* InLiTeO (Cc), (1 1 0)-oriented surface, from the bulk band edges: ML-HSE06 ionization energy 5.7 eV
* C14H12O8Zn2 (I41/a): ML-r2SCAN+rVV10 hole effective mass mh* 9 m0
* amorphous Y–Si–Al–O (16.4 at.% Y, 13.8 at.% Si, 7.1 at.% Al and 62.8 at.% O): ML-r2SCAN (remark: a learned potential made the glass) ΔEf -3.4 eV per atom
* Ni10HfO3F21 (I41/acd): ML-r2SCAN+U hole effective mass mh* 10 m0
* MoSi2 on AlN(0001): ML-r2SCAN energy per unit interface area 2.8 J/m²
* amorphous Al–Hf–Sc–O–N (17.4 at.% Al, 16.6 at.% Hf, 8.5 at.% Sc, 28.8 at.% O and 28.8 at.% N): ML-r2SCAN (remark: a learned potential made the glass) static dielectric constant ε0 18
* InAs0.0625P0.9375/In0.5Al0.5As0.5P0.5 on In0.82Al0.18As(001): ML-HSE06+SOC (remark: this method failed a lab check) conduction-band offset (second layer minus the first layer) 0.4 eV
* YPt2 on Si(110), with segregated Ge: ML-r2SCAN energy per unit interface area 0.1 J/m²
* β-In0.5Al0.5GaO3/β-Ga2O3 heterojunction (substrate: β-Al0.25Ga1.75O3(010)): an ML model of a dielectric-dependent hybrid+SOC (remark: this method failed a lab check) valence-band offset (first layer minus the second layer) 0.3 eV
* AlHfSe (P4/nmm): ML-r2SCAN+rVV10, from the Fermi surface mean free-carrier plasma frequency ωpl 4.5 eV
* V4MnO5 (R-3m), neutral vacant Mn site (Va_Mn), Mn-rich: ML-r2SCAN defect formation enthalpy ΔHf 0.8 eV
* Al2RaO4 (P6322), (11-20)-oriented surface: ML-r2SCAN ionization energy 5.1 eV
* Ta2MnPa (Cmcm), (1 3 0)-oriented surface: ML-r2SCAN+rVV10 WF 3.8 eV
* SnAl2ZnP4 (I-42m): ML-r2SCAN+rVV10 ε(0) 11
* Hf2AlNi (P4/mmm): ML-r2SCAN+rVV10 predicted band-gap energy 0.0 eV
* CdBa2As2 (Cmc21), As-site Sn (Sn_As): ML-HSE06 (remark: further charges may be stable) (-/0) acceptor level above the valence band 0.5 eV
* Au2Ba3Sb2 (C2/m), (2 0 -1)-oriented surface: ML-r2SCAN γ_surf 0.5 J/m²
* C14H28N2O8 (P-1): ML-HSE06 predicted band-gap energy 6.1 eV
* Ca2Ag2SiO5 (Ama2): ML-r2SCAN electronic contribution to the dielectric constant from r2SCAN 4.0
* ZrSiTe–ML WS2 interface: ML-r2SCAN+rVV10 with HSE06 band edges (remark: this method failed a lab check) electron injection barrier 1.1 eV
* Ac2Zr2O7 (Fd-3m), neutral O vacancy, O-rich: ML-r2SCAN defect formation enthalpy ΔHf 6.7 eV
* Ir2Mn (P-3m1): ML-HSE06 predicted band-gap energy 0.0 eV
* Sn3PdZnRhNi3 (R3m): ML-r2SCAN predicted band-gap energy 0.0 eV
* FeCo3Se4 (P-43m): ML-r2SCAN plasma energy ħω_p 1.0 eV